Surrogate-model predictions

formula, method, remark, W_sep [J/m^2]
Pm-3m Ti3InN(100) on Pbam PbZrO3(001), ML-estimated r2SCAN+rVV10, this method failed a lab check: work of separation, 3.11
PtAs₂(110)/CaCl₂(010) junction, ML-estimated r2SCAN+rVV10, -, 0.65
InS(010)/SnS(100) junction, ML-estimated r2SCAN+rVV10, -, 0.43
Au(111)/MgWO₄(110) junction, ML-estimated r2SCAN+rVV10, this method failed a lab check: work of separation, 0.46
P4/nmm CaHCl(001) on Im-3 IrAs3(100), ML-estimated r2SCAN+rVV10, -, 0.24
P-3m1 TiSe2(0001) on P21/c MoO2(010), ML-estimated r2SCAN+rVV10, -, 0.3
ScB₂(101̄1)/RbIO₃(112̄0) junction, ML-estimated r2SCAN+rVV10, this method failed a lab check: work of separation, 3.61
WN(0001)/YbIn(110) junction, ML-estimated r2SCAN+rVV10, -, 3.35
LaH₂(111)/PtSn(101̄0) junction, ML-estimated r2SCAN+rVV10, -, 1.5
GaAs(110)/Gd₃BiO₃(100) junction, ML-estimated r2SCAN+rVV10, -, 1.16
Fm-3m NiSi2(111) on P4/mmm MnIr(112), ML-estimated r2SCAN+rVV10, -, 3.64
Co₂MnSn(110)/ScGe₂(010) junction, ML-estimated r2SCAN+rVV10, -, 2.81
I4/mmm TiAl3(001) on Fd-3m ZrMo2(100), ML-estimated r2SCAN+rVV10, -, 4.25
TmMg(110)/Sr₂SnS₄(100) junction, ML-estimated r2SCAN+rVV10, this method failed a lab check: work of separation, 1.86
Zr(0001) deposited on VB(111), ML-estimated r2SCAN+rVV10, "this method has passed no lab check, and failed one on pairs that react", 4.49
PtGe₂(010)/Ca(111) junction, ML-estimated r2SCAN+rVV10, -, 2.18